Estimates for ideal, clean interfaces

Crystal & Theory & Remark & Result \\
\hline
film of orthorhombic CuSe$_{2}$(101) on B3 BeTe(100) & estimated r2SCAN+rVV10 & this method failed a lab check: work of separation & ideal work of separation (W$_{sep}$) 0.65 J m-2 \\
film of hcp Er(10-10) on rhombohedral KErS$_{2}$(10-14) & estimated r2SCAN+rVV10 & this method failed a lab check: work of separation & ideal work of separation (W$_{sep}$) 1.37 J m-2 \\
film of Pu2C3-type Y$_{2}$C$_{3}$(110) on tetragonal FeNi(100) & estimated r2SCAN+rVV10 & - & ideal work of separation (W$_{sep}$) 2.81 J m-2 \\
P63mc PbI2(0001) on Fm-3m NaCl(100) & estimated r2SCAN+rVV10 & - & ideal work of separation (W$_{sep}$) 0.17 J m-2 \\
F-43m ScPtSb(110) on Fm-3m ZrO2(110) & estimated r2SCAN+rVV10 & - & ideal work of separation (W$_{sep}$) 1.61 J m-2 \\
F-43m NiMnSb(100) on Pm-3m NdCd(110) & estimated r2SCAN+rVV10 & - & ideal work of separation (W$_{sep}$) 2.59 J m-2 \\
film of hexagonal NbB$_{2}$(10-11) on t-ZrO$_{2}$(100) & estimated r2SCAN+rVV10 & this method failed a lab check: work of separation & ideal work of separation (W$_{sep}$) 1.52 J m-2 \\
film of cubic YMg(100) on cubic BaSnO$_{3}$(100) & estimated r2SCAN+rVV10 & this method failed a lab check: work of separation & ideal work of separation (W$_{sep}$) 4.14 J m-2 \\
film of trigonal Pd$_{3}$P$_{2}$S$_{8}$(0001) on hexagonal InGaO$_{3}$(0001) & estimated r2SCAN+rVV10 & - & ideal work of separation (W$_{sep}$) 0.5 J m-2 \\
film of MgCu2-type YNi$_{2}$(110) on cubic MgAu(110) & estimated r2SCAN+rVV10 & - & ideal work of separation (W$_{sep}$) 2.61 J m-2 \\
film of hexagonal Ti$_{2}$InN(0001) on tetragonal Ni$_{2}$B(110) & estimated r2SCAN+rVV10 & - & ideal work of separation (W$_{sep}$) 4.99 J m-2 \\
film of tetragonal NbPd$_{3}$(001) on matlockite-type CaHBr(001) & estimated r2SCAN+rVV10 & this method failed a lab check: work of separation & ideal work of separation (W$_{sep}$) 0.79 J m-2 \\
film of α-Co$_{2}$Si(001) on TaN(11-20) [P-6m2] & estimated r2SCAN+rVV10 & - & ideal work of separation (W$_{sep}$) 3.67 J m-2 \\
film of tetragonal Ir$_{3}$Si(001) on cubic Nb$_{3}$Ge(100) & estimated r2SCAN+rVV10 & - & ideal work of separation (W$_{sep}$) 5.46 J m-2 \\
Fm-3m TiC(100) on P63/mmc Os(0001) & estimated r2SCAN+rVV10 & - & ideal work of separation (W$_{sep}$) 3.86 J m-2 \\
film of orthorhombic Y$_{3}$Ge$_{5}$(010) on triclinic CaGe$_{2}$O$_{5}$(10-1) & estimated r2SCAN+rVV10 & this method failed a lab check: work of separation & ideal work of separation (W$_{sep}$) 1.69 J m-2 \\
film of trigonal Mg$_{3}$Sb$_{2}$(10-11) on rhombohedral RbHoSe$_{2}$(10-14) & estimated r2SCAN+rVV10 & - & ideal work of separation (W$_{sep}$) 0.66 J m-2 \\
I4/mcm CoSn2(101) on I-42m Cu2ZnGeSe4(101) & estimated r2SCAN+rVV10 & this method failed a lab check: work of separation & ideal work of separation (W$_{sep}$) 0.95 J m-2 \\
film of orthorhombic NiGe(101) on cubic CoGa(110) & estimated r2SCAN+rVV10 & - & ideal work of separation (W$_{sep}$) 2.84 J m-2 \\
film of C54 RuAl$_{2}$(001) on cubic RbF(100) & estimated r2SCAN+rVV10 & - & ideal work of separation (W$_{sep}$) 0.41 J m-2 \\
P-3m1 Ag2F(01-11) on Pm-3m AuZn(110) & estimated r2SCAN+rVV10 & - & ideal work of separation (W$_{sep}$) 1.73 J m-2 \\
film of cubic FeNi$_{3}$(111) on hexagonal Co(0001) & estimated r2SCAN+rVV10 & - & ideal work of separation (W$_{sep}$) 5.23 J m-2 \\
Fm-3m SrCl2(111) on F-43m ZnTe(111)A & estimated r2SCAN+rVV10 & - & ideal work of separation (W$_{sep}$) 0.49 J m-2 \\
Au(111) coating on baddeleyite-type ZrO$_{2}$(111) & estimated r2SCAN+rVV10 & this method failed a lab check: a work of adhesion's change between two substrates & separation work 0.68 J m-2 \\